ML-r2SCAN predicts that C14H8N2O8 (C2) has a hole mass of 8 m0.
ML-r2SCAN gives Ce(IO3)3 (P21/c, #14) a hole mass of 47 m0.
ML-r²SCAN+rVV10 gives Na3(SeO3)(OH) (P21/m, #11) a hole mass of 6 m0.
ML-r²SCAN+rVV10 predicts that Rb4Li2Y2U3S12 (P21, #4) has a hole mass of 9 m0.
ML-r²SCAN+rVV10 predicts that AuGaS2 (Pccm) has a hole mass of 0.5 m0.
ML-r2SCAN predicts that BeV2O6 (Pbcn) has a hole mass of 3.0 m0.
ML-r2SCAN gives Na6PuNp2Bi3O18 (C2/m, #12) a hole mass of 2.6 m0.
ML-r²SCAN+U predicts that AgCo2O4 (Cm, #8) has a hole mass of 3.1 m0.
ML-r²SCAN+rVV10, averaged at 300 K predicts that Ca2MgSi3O9 (P4/mmm, #123) has an avg. mh* of 2.9 m0.
ML-r²SCAN+U predicts that Mg2ZnTa2O8 (C2/c, #15) has a hole mass of 3 m0.
ML-r2SCAN predicts that MgCd2O3 (P-3m1) has a hole mass of 1.4 m0.
ML-r2SCAN predicts that CuIn2(P2O7)2 (P21/c, #14) has a hole mass of 12 m0.
ML-r²SCAN+rVV10 predicts that Cs5PdAuSe3O7 (P4/mmm, #123) has a hole mass of 2.4 m0.
ML-r²SCAN+U predicts that CaY2UO8 (Pmmm) has a hole mass of 2.2 m0.
ML-r²SCAN+U+rVV10 predicts that Ti7H2CBr15 (I-42m, #121) has a hole mass of 12 m0.
ML-r2SCAN predicts that Ba3Ti2ZrN6 (C2/m) has a hole mass of 0.7 m0.
ML-r²SCAN+rVV10 gives ordered Sr0.5Ca0.5Po (R-3m, #166) a hole mass of 0.5 m0.
ML-r2SCAN gives GaTiO3F (P4/m) a hole mass of 2.7 m0.
ML-r2SCAN predicts that NaCaPSe4 (Cmcm, #63) has a hole mass of 1.0 m0.
ML-r²SCAN+rVV10 gives Sr2Mg3S5 (I4/mmm) a hole mass of 1.0 m0.
ML-r²SCAN+rVV10 gives C11H9IO2Te (P-1, #2) a hole mass of 4 m0.
ML-r2SCAN predicts that HfSnTe4 (Cmc21, #36) has a hole mass of 0.4 m0.
ML-r²SCAN+rVV10 predicts that Nd(ClO3)(SO4)·3H2O (P21/m, #11) has a hole mass of 11 m0.
ML-r²SCAN+U predicts that ordered In0.75Ga1.25O3 (Ia-3d, #230) has a hole mass of 8 m0.
ML-r2SCAN predicts that Sr2Y2(B2O5)(BO3)2 (P-1, #2) has a hole mass of 4 m0.
ML-r²SCAN+rVV10 predicts that C11H12F2As2OGe2 (P-1, #2) has a hole mass of 6 m0.
an ML model of a calculation of effective masses (r²SCAN on HSE06's structure, without spin-orbit coupling) predicts that BaCaZrO4 (Cmcm, #63) has an avg. mh* of 2.2 m0.
ML-r2SCAN gives KVS3 (Pbcm, #57) a hole mass of 1.2 m0.
ML-r2SCAN gives RbSc(SO4)2 (P-3m1, #164) a hole mass of 5 m0.
ML-r2SCAN gives IrSi3As3 (P1) a hole mass of 0.4 m0.
ML-r2SCAN gives CdAl2O(BO3)2 (R-3c, #167) a hole mass of 6 m0.
ML-r2SCAN predicts that Pd3V2S8 (Pbam, #55) has a hole mass of 1.6 m0.